Machine-learning estimates, not calculations

Crystal & Space group & Case & Functional & Remark & Result \\
\hline
h-BN & P63/mmc & Co at an interstitial site directly beside substitutional N on the B site & ML-HSE06 & shallow levels aren't counted & transition level above valence band (+2/+1) 0.37 eV \\
LiTaO3 & - & Ge atom at an interstitial site carrying total charge +2, rhombohedral & ML-HSE06 & - & hopping barrier for long-range diffusion 1.74 eV \\
α-Al2O3 & - & carbon replacing an aluminum atom next to phosphorus at an oxygen site & ML-predicted HSE06 & shallow levels aren't counted & E(-4/-6) − E_VBM 7.99 eV \\
α-quartz SiO2 & P3221 & 1NN complex of a vacant Si site with a single O atom replacing Si & ML-predicted HSE06 & - & complex binding energy with E_F at mid-gap 2.01 eV \\
4H-SiC & - & Be_Si-Ni_i complex & estimated HSE06 & shallow levels aren't counted & thermodynamic +1/0 level above the valence band 0.03 eV \\
TiO2 & I41/amd & migration of interstitial cobalt, anatase, charge +1 & ML-HSE06 & - & activation energy for migration 0.82 eV \\
HfZrO4 & Pc & Y on Zr's site next to interstitial Mn, an ordered alloy & surrogate HSE06 & shallow levels aren't counted & transition level above valence band (+4/+3) 1.06 eV \\
ZrO2 & P42/nmc & Fe migration by the interstitial mechanism, tetragonal, charge +1 & surrogate r2SCAN & - & migration barrier 1.89 eV \\
ZrSiO4 & I41/amd & antimony migration by the interstitial mechanism, zircon-type, charge -1 & ML-estimated HSE06 & - & kinetic barrier to long-range diffusion 0.54 eV \\
zinc-blende GaAs & - & C on As's site next to Mo on Ga's site & ML-HSE06 & - & fixed-charge binding energy (q = -1) 0.12 eV \\
C & #227 & substitutional Al complexed with vanadium at an interstitial site & estimated HSE06 & - & binding energy (positive if they attract) (Al_C(0) + vanadium_i(+2) → Al_C–vanadium_i(+2)) 2.32 eV \\
HfO2 & Pca21 & migration of interstitial chromium, polar orthorhombic, charge +6 & ML-estimated r2SCAN & - & long-range migration barrier 2.3 eV \\
In0.5Ga0.5As, with In and Ga in alternate (001) planes (the real alloy is mostly random) & - & C substituting for As next to one B atom in place of a host In atom & surrogate HSE06 & - & binding energy (positive if they attract) (B_In(0) + C_As(-1) → B_In–C_As(-1)) -0.46 eV \\
wurtzite AlN & P63mc & complex of substitutional Cl on the N site and an interstitial C atom at nearest-neighbour separation & ML-HSE06 & shallow levels aren't counted & 0/-2 ionization level above the VBM 5.58 eV \\
hexagonal GaN & - & single Ba atom replacing Ga as a nearest neighbour of the Ti-on-Ga substitution & estimated HSE06 & - & E_B (neutral) 2.7 eV \\
fcc Au & - & Ga_Au–V_Au complex & ML-predicted r2SCAN & - & migration barrier 0.62 eV \\
In2O3 & Ia-3 & migration of interstitial Ta, bixbyite, charge +3 & ML-r2SCAN & - & hopping barrier for long-range diffusion 1.77 eV \\
bulk 2H-MoS2 & - & Ag in place of one Mo atom next to a N atom occupying a S site & surrogate HSE06 & shallow levels aren't counted & transition level above valence band (-1/-2) 0.85 eV \\
Cu2O & - & Ta interstitial in the +4 charge state, cuprite & ML-predicted r2SCAN & - & migration enthalpy 1.02 eV \\
zinc-blende ZnSe & - & Be on the Zn sublattice in the first coordination shell of an extra Co atom between lattice sites & estimated HSE06 & shallow levels aren't counted & (+2/+1) level measured from the valence band maximum 0.42 eV \\
hexagonal La2O3 & P-3m1 & Sr atom occupying a La site beside Ba replacing a La atom & ML-HSE06 & - & binding energy (positive if they attract) (between neutral defects) 0.58 eV \\
bixbyite Y2O3 & - & nearest-neighbor pair of substitutional N on the O sublattice and a N_O substitution & ML-estimated HSE06 & - & binding energy (positive if they attract) (N_O(+1) + N_O(+2) → N_O–N_O(+3)) 3.44 eV \\
SiGe, ordered as zinc blende (the real alloy is random) & - & complex of substitutional Nb on the Ge sublattice and S in place of one Ge atom & ML-estimated HSE06 & - & binding energy of the complex formed via Nb_Ge(+1) + S_Ge(+1) → Nb_Ge–S_Ge(+2) 0.19 eV \\
MgO & - & Au in interstitial configuration with charge +3, rock-salt & ML-estimated HSE06 & - & migration barrier 1.63 eV \\
crystalline InGaZnO4, with Ga and Zn ordered in rows & - & complex of W substituting for In and a single F interstitial at nearest-neighbour separation & surrogate HSE06 & - & neutral-state association energy 2.68 eV \\
silicon & - & extra, interstitial silicon atom beside an extra, interstitial copper atom & estimated HSE06 & shallow levels aren't counted & transition level above valence band (+1/0) 0.46 eV \\
diamond-cubic Ge & - & Bi on Ge's site next to Te on Ge's site & estimated HSE06 & shallow levels aren't counted & +3/+1 charge-state transition energy above the VBM 0.24 eV \\
rutile SnO2 & P42/mnm & Ca replacing a Sn atom paired with a Mo_Sn substitution & estimated HSE06 & - & binding energy with pair and constituents neutral 4.86 eV \\
zinc-blende GaP & - & interstitial Fe and the Cd_Ga substitutional defect side by side & surrogate HSE06 & - & charge-conserving binding energy for Cd_Ga(-1) + Fe_i(+1) → Cd_Ga–Fe_i(0) 0.57 eV \\
GeO2 & - & Mo interstitial with charge +1, rutile & estimated HSE06 & - & migration energy 1.63 eV \\
cubic InP & F-43m & vacancy on the In sublattice as a nearest neighbour of a single Nb atom replacing In & ML-predicted HSE06 & - & binding energy of the neutral pair 2.02 eV \\